- tetragonal ZnSiAs₂ (110)/cubic SrO (100) heterojunction, fit 2: ML-r2SCAN+rVV10 with HSE06 band edges valence offset (film less substrate) 1.07 eV
- cubic La₂Hf₂O₇ (110)/columbite CaNb₂O₆ (010) heterojunction: ML-r2SCAN+rVV10 with HSE06 band edges valence offset (film less substrate) 0.75 eV